Estimates for ideal, clean interfaces

ScNi2 (111)/aluminum antimonide (111)B junction; ML-estimated r2SCAN+rVV10 (remark: this method failed a lab check: work of separation); work of separation 2.66 J/m²
P42/mnm NiF2(101) on Pnnm FeSe2(101); ML-estimated r2SCAN+rVV10; work of separation 0.38 J/m²